A fitted model's guesses for known or invented materials:

When Cr2Na7Cl12 (Cmmm) is calculated with ML-r2SCAN+U+rVV10 shifted to the HSE06 gap, the Δn(λ → ∞) is 0.055. We ran ML-DFT (r2SCAN) on V2NbS4 (P2_1/m) and found that its R(650 nm) is 37.1 %. We ran ML-DFT (r2SCAN) on CaOHF (P2_12_12_1) and found that its maximum piezoelectric energy-harvesting figure of merit (FOM) is 0.95 GPa. We ran ML-r2SCAN+U on Fr2TcNiF6 (Pnma) and found that its estimated E_g^SOC is 2.31 eV. We ran ML-r2SCAN+U and HSE06 on WSb2O6 (Fmm2) and found that its maximum polar-mode LO frequency ω_LO is 935 cm^-1. When Fe(ClO3)3 (P63) is calculated with ML-r2SCAN shifted to the HSE06 gap, the optical constant n at 589 nm is 1.84. We ran ML-DFT (r2SCAN) on AgPt5La6 (C2/m) and found that its interband part of Im ε(ω) at a photon energy of 5 eV is 8.9. We ran ML-DFT (r2SCAN) on Ag5YbBa2Se6 (C2/m) and found that its SOC-corrected cohesive energy is 3.62 eV atom⁻¹.